Estimates, from a fitted model

For each compound: ML-estimated energy gap [eV]; ML-estimated thermal conductivity κ [W m⁻¹ K⁻¹]; ML-estimated volume per atom [Å³]
Cs₂NaV₀.₉₇Cr₀.₀₃Cl₆ is 2.63 0.83 27.7
Cs₂AgBiBr₅.₁₂I₀.₈₈ is 2.23 0.312 37.3
PS₂ is 3.14 4.19 24.1
CsFe₄O₉P is 2.25 3.24 13.45
CH₅N₂SnCl₃ is 3.42 1.09 15.35
MgSiSrTe₄ is 1.61 0.86 32.4
Br₆Cs₂IV is 1.17 0.342 35.5
Tl₀.₀₄Na₀.₉₆SmP₂S₆ is 2.56 0.94 22.1